* amorphous silicon barium zirconium oxynitride (Si₀.₆Ba₀.₃₂Zr₀.₀₈O₁.₄₁₇N₀.₁₇₅): ML-r2SCAN+rVV10 (remark: a learned potential made the glass) E 65 GPa
* fcc Cu (110)/antiperovskite Li₃OCl (110): ML-r2SCAN+rVV10 (remark: this method failed a lab check) interface separation energy 0.97 J m-2
* Pr2SnBi6Se3 in P6/mmm: ML-r2SCAN+rVV10 (remark: without LO-TO splitting) top zone-centre optical mode 168 cm⁻¹
* monoclinic Rb₄ThMo₄O₁₆ in C2/c, No. 15, Sr_Rb: ML-r2SCAN with HSE06 band edges (remark: further charges may be stable) (+/0) level relative to the valence band maximum 4.11 eV